# Output of a DFT surrogate for possibly hypothetical materials (not calculations)

ML-HSE06 run on monoclinic SrSi2Ru4O15 [P21] finished: ε∞ = 7.80
ML-r2SCAN run on trigonal Dy2YNb3O12 [P3121] finished: ε∞ = 4.67
ML-r2SCAN run on Cd2AlSbO6 [P21/c] finished: ε∞ = 4.27
ML-r2SCAN run on TbTaO4 [I41md] finished: high-frequency dielectric constant ε∞ (r2SCAN) = 4.46